A fitted model's guesses for materials that may not exist (not first-principles results).

ML-r²SCAN predicts that Rb and Bi on each other's sites in RbBaBi in P4/nmm (charge: 0) has a formation energy of a close antisite pair of 2.84 eV. ML-r²SCAN predicts that a pair of Y_Rh and Rh_Y antisite defects in Y4RhZn3 in P4/mmm (charge: 0) has a formation energy of a close antisite pair of 2.47 eV. ML-r²SCAN gives a pair of Ca_Ti and Ti_Ca antisite defects in Ca5Ti2N6 in P-1 (charge: 0) a formation energy of a close antisite pair of 2.72 eV. ML-r²SCAN predicts that a pair of Te_Ir and Ir_Te antisite defects in Ni2IrTe4 in C2/m (charge: 0) has a formation energy of a close antisite pair of 2.72 eV.